Values estimated by a neural network.

Q: What does ML-r²SCAN give for BiLaZr [P4/mmm]?
A: The shear modulus μ is 33.6 GPa.